# Neural-network predictions for possibly hypothetical materials

With ML-DFT (r2SCAN), we obtain for La4As2O4Se5 (P1, triclinic) a maximum longitudinal piezoelectric stress coefficient of 0.8 C/m2.
With ML-r²SCAN+rVV10 and r²SCAN, we obtain for ordered Sn0.5Si0.5Se2 (P-42c, tetragonal) a k²_max (thickness-shear mode) of 1 %.